Surrogate-model predictions

According to estimated r2SCAN+rVV10, Ni₂Si(100) on top of LaZn₅(0001) has a work of separation per unit area of 3.34 J m⁻².

According to estimated r2SCAN+rVV10, ZrB₂(101̄1) on top of SrSn(010) has a work of separation per unit area of 1.65 J m⁻².

According to estimated r2SCAN+rVV10, ScSi(010) on top of Ti₃AlC(110) has a work of separation per unit area of 3.44 J m⁻².

According to estimated r2SCAN+rVV10, CuBSe₂(101) on top of cubic ZnS(110) has a work of separation per unit area of 0.5 J m⁻².